Estimated by a model fitted to DFT

Task: estimate the ML-predicted r²SCAN+rVV10 result for Au(001) on KMgF3(110) (cubic perovskite structure) (remark: this method failed a lab check: a work of adhesion's change between two substrates).
Answer: work of separation 0.45 J/m²

Q: What does ML-predicted r²SCAN+rVV10 give for a film of Ir$_4$Si$_5$(10-1) on hexagonal CdSe(10-10) (remark: this method failed a lab check: work of separation)?
A: The work of separation is 1.13 J/m².

Task: estimate the ML-predicted r²SCAN+rVV10 result for a film of CdO(100) on Sr$_2$ZnN$_2$(001).
Answer: work of separation 1.06 J/m²

Q: What does ML-predicted r²SCAN+rVV10 give for a film of NbRh$_3$(110) on SrPd$_2$(100)?
A: The work of separation is 3.11 J/m².